TaN on AlAs(110) / ML-DFT-r2SCAN / interface energy E_int: -0.48 J/m2
Zn2CoCuPd12 in P4/mmm, #123 / ML-r²SCAN, quasi-harmonic to first order / mean linear thermal expansion coefficient at 300 K from r2SCAN: 13.3 ppm/K